rhombohedral KTbS2 (0001)/cubic SrTiO3 (100) heterojunction by ML-r2SCAN+rVV10 with HSE06 band edges (remark: 4f levels left out) => ΔE_v (film relative to the substrate) 2.68 eV
monoclinic ScAl3N4 (010) [wurtzite (11-20)]/tetragonal CdGeAs2 (110) heterojunction by ML-r2SCAN+rVV10 with HSE06 band edges => ΔE_v (film relative to the substrate) -2.02 eV
ZrC on AlGaAs2(001) by ML-r2SCAN => interface energy 0.41 J/m^2
amorphous tantalum silicon oxide (Si/(Ta+Si) = 0.04) by ML-r2SCAN+rVV10 (remark: a learned potential made the glass) => energy of formation from the elements -3.02 eV per atom
Sr3Zr3Al4Sn4 in No. 71 by ML-PBEsol + spin-orbit coupling => electrical resistivity at 300 K 73 μΩ·cm
LiYMgTe3 in No. 182, (0001) surface plane by ML-r2SCAN+rVV10 => ionization potential (IP) 4.55 eV
amorphous Mg7Te51As42 by ML-r2SCAN+rVV10 (remark: a learned potential made the glass) => material density 5.24 g cm⁻³
BaY2Zr3 in P63/mmc by ML-r2SCAN => plasma frequency ω_p 2.38 eV
CsSc2Sb2Se14 in No. 2 by ML-r2SCAN+rVV10 => incompressibility 20.4 GPa
β-(In0.25Ga0.75)2O3/β-Al1.5In0.25Ga0.25O3 heterojunction on β-Al1.25Ga0.75O3(010) by an ML model of a dielectric-dependent hybrid + spin-orbit coupling (remark: this method failed a lab check) => ΔE_c (second layer relative to the first layer) 1.59 eV
Yb on InAlAs2(110) by ML-r2SCAN => interface energy -2.50 J/m^2
Mg6SnO8 in No. 225, oxygen-site chlorine, under the most favorable growth conditions for the defect by ML-r2SCAN with HSE06 band edges (remark: further charges may be stable) => energy of defect formation with the Fermi level at the gap centre 1.41 eV